Surrogate-model predictions

CuMnAs(001) on top of Al(111) by ML-r2SCAN+rVV10 => work of separation 2.97 J/m²
KF(100) on top of SrZn2As2(10-11) by ML-r2SCAN+rVV10 => work of separation 0.36 J/m²
P212121 As2O5(100) on Fm-3m BaO(100) by ML-r2SCAN+rVV10 => work of separation 1.48 J/m²
WC(10-11) on top of Ni2Ge(101) by ML-r2SCAN+rVV10 => work of separation 4.18 J/m²